Surrogate-model predictions

According to surrogate r2SCAN+rVV10, antifluorite Ir2P(100) deposited on cubic RuAl(100) has a work of separation of 5.43 J/m^2.
At the surrogate r2SCAN+rVV10 level, monoclinic NbAs2(001) deposited on cubic V3Si(100) shows a work of separation of 4 J/m^2.
According to surrogate r2SCAN+rVV10, rhombohedral Ba3Nb2O8(0001) deposited on hexagonal Na3As(0001) has a work of separation of 0.91 J/m^2.
At the surrogate r2SCAN+rVV10 level, C15 ScNi2(100) deposited on spinel MgIn2S4(100) (remark: this method failed a lab check: work of separation) shows a work of separation of 2.76 J/m^2.
According to surrogate r2SCAN+rVV10, orthorhombic NbB(010) deposited on tetragonal W5Si3(100) has a work of separation of 3.26 J/m^2.
According to surrogate r2SCAN+rVV10, cubic NiMnSb(111) deposited on cubic ScPt3(111) has a work of separation of 3.44 J/m^2.
At the surrogate r2SCAN+rVV10 level, antifluorite Rh2P(111) deposited on cubic SrTe(100) (remark: this method failed a lab check: work of separation) shows a work of separation of 1.09 J/m^2.
According to surrogate r2SCAN+rVV10, monoclinic MoO2(010) deposited on wurtzite-derived Zn2PN3(100) (remark: this method failed a lab check: work of separation) has a work of separation of 0.79 J/m^2.
At the surrogate r2SCAN+rVV10 level, R-3m NiBr2(0001) on I4/mmm Sr4P2O(101) shows a work of separation of 0.48 J/m^2.
At the surrogate r2SCAN+rVV10 level, I4/mcm Ir3Si(001) on P213 RuGe(100) (remark: this method failed a lab check: work of separation) shows a work of separation of 4.01 J/m^2.
According to surrogate r2SCAN+rVV10, tetragonal Pd4Se(100) deposited on cubic Ir(100) has a work of separation of 4.61 J/m^2.
According to surrogate r2SCAN+rVV10, C15 MgCu2(111) deposited on orthorhombic CsCuO(110) (remark: this method failed a lab check: work of separation) has a work of separation of 0.46 J/m^2.
At the surrogate r2SCAN+rVV10 level, B2 TiRe(110) deposited on cubic LaPt2(110) shows a work of separation of 3.93 J/m^2.
According to surrogate r2SCAN+rVV10, cubic ScPt(110) deposited on orthorhombic SrSn(010) has a work of separation of 1.44 J/m^2.
At the surrogate r2SCAN+rVV10 level, TaN-terminated Ta2N(11−21) (ε-Fe2N structure) covered by Ir(001) (remark: this method has passed no lab check, and failed one on pairs that react) shows a work of separation of 6.02 J/m^2.
According to surrogate r2SCAN+rVV10, hexagonal Mg(0001) deposited on tetragonal Cu2CdSiTe4(001) (remark: this method failed a lab check: work of separation) has a work of separation of 0.67 J/m^2.